Calculated results with some random noise added

compound & symmetry & case & method & remark & result \\
\hline
monoclinic HfO$_{2}$ & - & In incorporated on the Hf sublattice complexed with La incorporated on the Hf sublattice (In$_{Hf}$–La$_{Hf}$) & approximate DFT-HSE06 & the host may rearrange around In_Hf–La_Hf(+1); a lower state of In_Hf–La_Hf(+1) may be missing; the host may rearrange around In_Hf(+1) & binding energy (positive if they attract) (In_Hf(+1) + La_Hf(0) → In_Hf–La_Hf(+1)) 1.5 eV \\
α-Al$_{2}$O$_{3}$ & No. 167 & La incorporated on the Al sublattice complexed with interstitial H (La$_{Al}$–H$_{i}$) & approximate DFT-HSE06 & - & transition level above valence band (+2/+1) 0.35 eV \\